The following values are all machine-learning estimates of the named functional's results, rather than calculations or measurements. Some random noise has been added.

Question: For the 1NN complex of As at a site normally held by Zr with an extra W atom between lattice sites in zircon, ZrSiO4 (remark: all defects neutral), what is the pairwise binding energy in ML-predicted HSE06? Answer: 3.6 eV.
For reference, the ML-predicted HSE06 association energy (energy released on pairing, with all species neutral) for a single W interstitial immediately neighbouring Mn occupying one Ti site in TiO2 (P42/mnm) is 4.2 eV.
In ML-predicted HSE06, the pair stabilization energy (energy saved by combining two neutral defects into a neutral complex) associated with a complex of the V_N defect and one Fe atom in an interstitial position at nearest-neighbour separation in wurtzite AlN is 3.19 eV.
The predicted neutral-state binding energy for Mn at an interstitial site paired with the Ni interstitial at nearest-neighbour distance in ZrO2, using ML-predicted HSE06, is about 0.1 eV.
The binding energy (separated minus paired, all defects neutral) that ML-predicted HSE06 assigns to an extra vanadium atom on the monolayer next to a single W adatom in monolayer MoS2 is 0.8 eV.
For substitutional As on the Ge site and an interstitial Sc atom on neighbouring sites in quartz-type GeO2 (remark: all defects neutral), ML-predicted HSE06 gives the defect-defect binding energy as about 2.4 eV.
Method: ML-predicted HSE06; property: neutral binding energy (referenced to the two isolated neutral defects, positive if pairing is favoured); structure: a defect pair in In0.5Ga0.5As, with In and Ga in alternate (001) planes (the real alloy is mostly random) with a single vanadium atom replacing Ga next to a single vanadium interstitial; value: about 1.7 eV.
The ML-predicted HSE06 result for the pair binding strength (energy by which the neutral pair lies below its separate neutral constituents) of the nearest-neighbour configuration of substitutional Ga on the Mo site and In at a site normally held by Mo in monolayer MoSe2 is about 1.3 eV.
For the 1NN complex of the Cu_Sn substitutional defect with an empty Sn lattice site in SnO2 (remark: all defects neutral), the ML-predicted HSE06 defect-defect binding energy is about 0.8 eV.
